# Values estimated by a neural network for possibly hypothetical materials (not first-principles results)

ML-r²SCAN+rVV10 run on lithium indium diselenide (LiInSe2) (#140), (110) surface finished: ionization potential = 5.53 eV
ML-r²SCAN run on K2CuBiSe4 (I-4), (100) surface finished: ionization potential = 4.98 eV
ML-r²SCAN+rVV10 run on SrScSbTe (10-10) (#186) finished: ionization potential = 4.33 eV
ML-r²SCAN run on B2O3 (Pbcn), (110) surface finished: ionization potential = 8.21 eV